Surrogate-model predictions

hexagonal Re (0001) on top of cubic MgAg (110) was studied in ML-r2SCAN+rVV10, where its ideal work of separation (W$_{sep}$) equals 2.98 J/m2.
body-centered cubic W (110) on top of hexagonal Cd (10$\bar{1}$1) was studied in ML-r2SCAN+rVV10, where its ideal work of separation (W$_{sep}$) equals 2.79 J/m2.
Within ML-r2SCAN+rVV10, orthorhombic BiTi$_{8}$O$_{7}$ (010) on top of tetragonal ZrAl$_{3}$ (001) is found to have an ideal work of separation (W$_{sep}$) of 2.04 J/m2.
orthorhombic Ti$_{3}$B$_{4}$ (001) on top of rhombohedral SrCN$_{2}$ (11$\bar{2}$0) was studied in ML-r2SCAN+rVV10 (remark: this method failed a lab check: work of separation), where its ideal work of separation (W$_{sep}$) equals 1.22 J/m2.
Within ML-r2SCAN+rVV10, TiSi$_{2}$ (001) [Fddd] on top of rhombohedral GeSb$_{2}$Te$_{4}$ (0001) (remark: this method failed a lab check: work of separation) is found to have an ideal work of separation (W$_{sep}$) of 1.22 J/m2.
hexagonal Sr (10$\bar{1}$0) on top of rhombohedral KPrS$_{2}$ (0001) was studied in ML-r2SCAN+rVV10 (remark: this method failed a lab check: work of separation), where its ideal work of separation (W$_{sep}$) equals 0.59 J/m2.
Within ML-r2SCAN+rVV10, hexagonal Ho (10$\bar{1}$0) on top of cubic TiN (100) is found to have an ideal work of separation (W$_{sep}$) of 2.42 J/m2.
TiSi$_{2}$ (010) [Cmcm] on top of cubic Si (100) was studied in ML-r2SCAN+rVV10 (remark: this method failed a lab check: work of separation), where its ideal work of separation (W$_{sep}$) equals 2.33 J/m2.
cubic PbSe (100) on top of hexagonal CdS (11$\bar{2}$0) was studied in ML-r2SCAN+rVV10, where its ideal work of separation (W$_{sep}$) equals 0.41 J/m2.
Within ML-r2SCAN+rVV10, rutile-type IrO$_{2}$ (110) on top of trigonal SnS$_{2}$ (0001) (remark: this method failed a lab check: work of separation) is found to have an ideal work of separation (W$_{sep}$) of 0.4 J/m2.
face-centered cubic Pt (111) on top of B1 KF (100) was studied in ML-r2SCAN+rVV10 (remark: this method failed a lab check: work of separation), where its ideal work of separation (W$_{sep}$) equals 0.45 J/m2.
Within ML-r2SCAN+rVV10, Pa-3 RuSe2(100) on F-43m GaSb(100) is found to have an ideal work of separation (W$_{sep}$) of 1.41 J/m2.
Within ML-r2SCAN+rVV10, orthorhombic BaZnF$_{4}$ (010) on top of orthorhombic LaInO$_{3}$ (100) is found to have an ideal work of separation (W$_{sep}$) of 1.02 J/m2.
tetragonal TiH$_{2}$ (101) on top of CuAu-I-type MnPt (101) was studied in ML-r2SCAN+rVV10, where its ideal work of separation (W$_{sep}$) equals 2.77 J/m2.
Within ML-r2SCAN+rVV10, P63/mmc Co(0001) on I4/mcm Mo2B(211) is found to have an ideal work of separation (W$_{sep}$) of 4.78 J/m2.
F-43m CdTe(100) on R-3m CdCl2(0001) was studied in ML-r2SCAN+rVV10, where its ideal work of separation (W$_{sep}$) equals 0.18 J/m2.
tetragonal BiOI (001) on top of tetragonal AgAlSe$_{2}$ (101) was studied in ML-r2SCAN+rVV10, where its ideal work of separation (W$_{sep}$) equals 0.21 J/m2.
Within ML-r2SCAN+rVV10, Pt (111) in contact with PbF$_{2}$ (110) (fluorite structure) (remark: this method failed a lab check: a work of adhesion's change between two substrates) is found to have a separation work of 0.68 J/m2.
tetragonal Mo$_{2}$B (001) on top of cubic GaAs (100) was studied in ML-r2SCAN+rVV10 (remark: this method failed a lab check: work of separation), where its ideal work of separation (W$_{sep}$) equals 3.6 J/m2.
face-centered cubic Au (111) on top of cubic LaZn (100) was studied in ML-r2SCAN+rVV10, where its ideal work of separation (W$_{sep}$) equals 2.9 J/m2.
monoclinic Sr$_{2}$Ru$_{3}$O$_{10}$ (10$\bar{1}$) on top of fcc Cu (100) was studied in ML-r2SCAN+rVV10, where its ideal work of separation (W$_{sep}$) equals 2.03 J/m2.
Within ML-r2SCAN+rVV10, cubic BeS (100) on top of cubic BaSe (100) is found to have an ideal work of separation (W$_{sep}$) of 1.41 J/m2.
Within ML-r2SCAN+rVV10, tetragonal Sn (110) on top of CrSi2-type NbGe$_{2}$ (10$\bar{1}$1) is found to have an ideal work of separation (W$_{sep}$) of 1.74 J/m2.
hexagonal ZrNi$_{3}$ (0001) on top of hexagonal Ru (10$\bar{1}$1) was studied in ML-r2SCAN+rVV10, where its ideal work of separation (W$_{sep}$) equals 4.73 J/m2.
cubic NbO (110) on top of rhombohedral KTbS$_{2}$ (10$\bar{1}$4) was studied in ML-r2SCAN+rVV10 (remark: this method failed a lab check: work of separation), where its ideal work of separation (W$_{sep}$) equals 1.43 J/m2.
Within ML-r2SCAN+rVV10, orthorhombic PtGe$_{2}$ (110) on top of tetragonal CaHI (001) (remark: this method failed a lab check: work of separation) is found to have an ideal work of separation (W$_{sep}$) of 0.21 J/m2.
Within ML-r2SCAN+rVV10, orthorhombic FeSi$_{2}$ (110) on top of wurtzite-stannite Cu$_{2}$CdSiS$_{4}$ (010) is found to have an ideal work of separation (W$_{sep}$) of 1.23 J/m2.
P63/mmc Mg(10-10) on P-3m1 CaZn2As2(10-11) was studied in ML-r2SCAN+rVV10 (remark: this method failed a lab check: work of separation), where its ideal work of separation (W$_{sep}$) equals 0.78 J/m2.
Pm-3m VIr3(110) on Cmc21 Ca3Ti2O7(100) was studied in ML-r2SCAN+rVV10 (remark: this method failed a lab check: work of separation), where its ideal work of separation (W$_{sep}$) equals 1.69 J/m2.
Pm-3m MgAg(110) on Fm-3m Na2S(111) was studied in ML-r2SCAN+rVV10 (remark: this method failed a lab check: work of separation), where its ideal work of separation (W$_{sep}$) equals 0.41 J/m2.
Within ML-r2SCAN+rVV10, B2 SmRh (100) on top of ζ-Fe2N-type W$_{2}$C (111) is found to have an ideal work of separation (W$_{sep}$) of 4.62 J/m2.
Within ML-r2SCAN+rVV10, cubic LuRh$_{2}$ (100) on top of cubic TiCoSb (100) (remark: this method failed a lab check: work of separation) is found to have an ideal work of separation (W$_{sep}$) of 3.15 J/m2.